LaMg5Si3Pt2Au4 (space group Cmmm)
functional: ML-r2SCAN
width of the hyperbolic region: 0.000 eV

Ti3Au2Nb2 (space group C2/m)
functional: ML-r2SCAN
width of the hyperbolic region: 0.000 eV

SrPt4Ag8 (space group I4/mmm)
functional: ML-r2SCAN
width of the hyperbolic region: 0.000 eV

Rh8Sn (space group I4/mmm)
functional: ML-r2SCAN
width of the hyperbolic region: 0.000 eV